MgZrN2 (R-3m) was studied in ML-HSE06, where its electronic permittivity equals 7.0.

As8O35Ti6Zn3 (P21/c) was studied in ML-r²SCAN and r²SCAN+rVV10, where its electronic permittivity equals 3.9.

Cd2Nb2O7 (Pmc21) was studied in ML-HSE06, where its electronic permittivity equals 5.0.

Within ML-r²SCAN and r²SCAN+rVV10, CsGdS2 (R-3m) is found to have an electronic permittivity of 4.7.

Within ML-r²SCAN and PBEsol+U, LiNbO3 (Pbcm) is found to have an electronic permittivity of 5.3.

Within ML-r2SCAN, Zr3N4 (I-43d) is found to have an electronic permittivity by r2SCAN of 11.

Within ML-HSEsol, NaMgBSe3 (Pnma) is found to have an electronic permittivity of 4.3.

Within ML-r2SCAN, GeO5SrTi (C2/c) is found to have an electronic permittivity of 4.3.

AsBePSn (Cc) was studied in ML-HSE06, where its electronic permittivity equals 10.

Within ML-r2SCAN, Sn2SiO6 (C2/m) is found to have an electronic permittivity of 3.8.

Within ML-HSE06, Al6N14Sc4Th3 (Pma2) is found to have an electronic permittivity of 6.2.

KLiS6Tl2Zr2 (P-1) was studied in ML-r²SCAN and r²SCAN+rVV10, where its electronic permittivity equals 6.9.

CuFK4O15V5 (P21/c) was studied in ML-r²SCAN and HSE06, where its electronic permittivity equals 3.1.

Within ML-r2SCAN, Ba2O4Sn (I4/mmm) is found to have an electronic permittivity of 4.0.

CF5NOSe (Pnma) was studied in ML-r2SCAN, where its electronic permittivity by r2SCAN equals 2.2.

O9P3Y (C2221) was studied in ML-r2SCAN, where its electronic permittivity by r2SCAN equals 2.5.

CoLiMn2O8Zn2 (Cmc21) was studied in ML-r²SCAN+U and HSE06, where its electronic permittivity equals 5.4.

Within ML-r2SCAN, Y2P4O13 (C2/c) is found to have an electronic permittivity by r2SCAN of 2.7.

O4PdSe (C2/c) was studied in ML-r2SCAN, where its electronic permittivity equals 4.0.

S4Tl3V (I-43m) was studied in ML-r2SCAN, where its electronic permittivity by r2SCAN equals 7.2.

Sr5ThPb2N6 (P212121) was studied in ML-r2SCAN, where its electronic permittivity equals 7.5.

InLuO3 (P63cm) was studied in ML-HSE06, where its electronic permittivity equals 3.9.

MnMoN2 (Pnnn) was studied in ML-r2SCAN, where its electronic permittivity by r2SCAN equals 16.

BeCdTe2 (I-42d) was studied in ML-HSEsol, where its electronic permittivity equals 7.2.

Within ML-HSE06, SbNOF6 (R3m) is found to have an electronic permittivity of 2.1.

Within ML-r²SCAN and r²SCAN+rVV10, Ag3TaTe4 (P-43m) is found to have an electronic permittivity of 6.8.

Be3GeMgN4 (P3m1) was studied in ML-r2SCAN, where its electronic permittivity equals 5.0.

BiScSe3 (P21/m) was studied in ML-r²SCAN and r²SCAN+rVV10, where its electronic permittivity equals 10.

F2NbO2Si (Cc) was studied in ML-r2SCAN, where its electronic permittivity by r2SCAN equals 3.6.

Within ML-HSE06, AlGdOSi (Fdd2) is found to have an electronic permittivity of 12.

Within ML-r²SCAN and r²SCAN+rVV10, BrInO (Pmmn) is found to have an electronic permittivity of 3.8.

O5Sr3Zr (P1) was studied in ML-r2SCAN, where its electronic permittivity by r2SCAN equals 3.7.